Machine-learning estimates, not calculations

ML-predicted HSE06 gives an extra, interstitial Mn atom beside a Li atom occupying a Ga site in wurtzite GaN (P63mc) a binding energy associated with Li_Ga(-2) + Mn_i(+2) → Li_Ga–Mn_i(0) of 3.39 eV.

ML-HSE06 gives C on Ge's site next to C on O's site in quartz-type GeO2 (remark: shallow levels aren't counted) an energy of the +1/0 transition above the valence band top of 3.08 eV.

estimated r2SCAN gives the +3 state of Ta in interstitial configuration in GaSb (F-43m) (zinc-blende) a migration barrier of 1.63 eV.

estimated HSE06 gives a nearest-neighbor pair of a Hf atom at an interstitial site and substitutional Ta on the Hf sublattice in HfZrO4 (Pc) (an ordered alloy) (remark: shallow levels aren't counted) a +3/+2 ionization level above the VBM of 4.03 eV.

ML-estimated HSE06 predicts that the Ru_Si-V_Si pair, q = 0 in 3C-SiC has a migration barrier of 5.25 eV.

surrogate HSE06 predicts that an extra, interstitial Be atom next to a N atom at an interstitial site in diamond cubic Si (Fd-3m) has a binding energy of the complex formed via Be_i(0) + N_i(+1) → Be_i–N_i(+1) of 2.39 eV.

surrogate HSE06 gives interstitial Cr adjacent to a single F atom replacing As in zinc-blende GaAs a charge-neutral pair binding energy of 1.29 eV.

estimated HSE06 gives B on In's site next to Sr on In's site in cubic InP (F-43m) (remark: shallow levels aren't counted) a transition level above valence band (+1/-1) of 0.15 eV.

ML-predicted HSE06 gives K on Si's site next to Se on O's site in α-quartz SiO2 (P3221) a pair binding energy at total charge -1 of 4.07 eV.

ML-HSE06 predicts that the Cd_Zr-Ta_Si complex in ZrSiO4 (I41/amd) (remark: shallow levels aren't counted) has a transition level above valence band (-1/-2) of 6.03 eV.

surrogate HSE06 gives one Be atom in place of a host Zn atom and C at an interstitial site on neighbouring sites in ZnTe (F-43m) (remark: shallow levels aren't counted) a position of the 0/-1 level above the VBM of 1.48 eV.

ML-estimated r2SCAN gives the interstitial Fe atom in charge state +1 in monoclinic HfO2 a migration energy of 2.86 eV.

ML-HSE06 predicts that C on Zn's site next to Ge on Zn's site in wurtzite ZnO (remark: shallow levels aren't counted) has a thermodynamic charge transition level (+4/+2) from the valence band of 1.29 eV.

surrogate HSE06 predicts that Mo on the Ce site beside a Ca atom occupying a Ce site in fluorite CeO2 has an association energy for Ca_Ce(0) + Mo_Ce(+2) → Ca_Ce–Mo_Ce(+2) of 0.49 eV.

ML-estimated r2SCAN predicts that the +3 state of Cl interstitial in HfSiO4 (I41/amd) (zircon-type) has a migration energy of 1.35 eV.

surrogate HSE06 gives a complex of N on the As site and a vacant In site in CuAu-I ordered InGaAs2 (P-4m2) (an ordered alloy) (remark: shallow levels aren't counted) a location of ε(-1/-2) above the valence band edge of 0.38 eV.